Crystal; Space group; Method; Transverse sound velocity [km s⁻¹]
bismuth sulfochloride; Pnma; ML-r²SCAN+rVV10; 1.56
CdSnO₂; R-3m; ML-r²SCAN+U; 1.92